Within ML-r2SCAN+rVV10, Si₁₆H₁₂ClFO₂S in #2 is found to have a predicted band gap of 2.27 eV.
B₆AsPO₁₂ in #9 was studied in ML-r2SCAN+rVV10, where its predicted band gap equals 5.37 eV.
Ti₄PCSb in #63 was studied in ML-r²SCAN, where its predicted band gap equals 0.00 eV.
Within ML-r²SCAN, ZrRuTe₂ in #53 is found to have a predicted band gap of 0.00 eV.
Within ML-r2SCANh, MgPtIn4Ge2N8 in P-1 is found to have a predicted band gap of 1.22 eV.
TaSSe₃ in #62 was studied in ML-r2SCAN+rVV10, where its predicted band gap equals 0.00 eV.
Within ML-r2SCAN+rVV10, BaLa2Se4 in P21 is found to have a predicted band gap of 1.91 eV.
AgZnBr₃ in #11 was studied in ML-r2SCAN+D4, where its predicted band gap equals 2.54 eV.
InGeS in P-3m1 was studied in ML-r²SCAN, where its predicted band gap equals 0.52 eV.
Within ML-r2SCAN+rVV10, Rb₄Nb₂Si₄Ge₂O₁₉ in #33 is found to have a predicted band gap of 4.23 eV.
Y₂CuSn₄ in #31 was studied in ML-r²SCAN, where its predicted band gap equals 0.00 eV.
Within ML-r²SCAN, ZnGa2SnAs4 in I-42m is found to have a predicted band gap of 0.61 eV.
Within ML-r²SCAN, MgNiIn in Pnma is found to have a predicted band gap of 0.00 eV.
Within ML-r²SCAN, Sc₈ZnNi₂PdRh₄ in #166 is found to have a predicted band gap of 0.00 eV.
RhBi₃ in #204 was studied in ML-r²SCAN, where its predicted band gap equals 0.00 eV.
Within ML-r²SCAN, InCuAgPt in #7 is found to have a predicted band gap of 0.00 eV.
Within ML-r2SCAN+U+rVV10, Mn₅Si₃O₁₂ in #142 is found to have a predicted band gap of 1.14 eV.
Ho₂Al₃Ge₄ in #64 was studied in ML-r²SCAN (remark: 4f levels left out), where its predicted band gap equals 0.00 eV.
Within ML-r²SCAN, Ta₄NiRh₅ in #2 is found to have a predicted band gap of 0.00 eV.
FAl₂ in #137 was studied in ML-LAK, where its predicted band gap equals 0.00 eV.
Within ML-r²SCAN, ScNiSi₂ in #63 is found to have a predicted band gap of 0.00 eV.
Within ML-r²SCAN, Y2GeTe in Cmcm is found to have a predicted band gap of 0.00 eV.
Within ML-r²SCAN, NiPtCu₆ in #123 is found to have a predicted band gap of 0.00 eV.
Within ML-r2SCAN+U+rVV10, K₂CuUCl₈ in #10 is found to have a predicted band gap of 0.69 eV.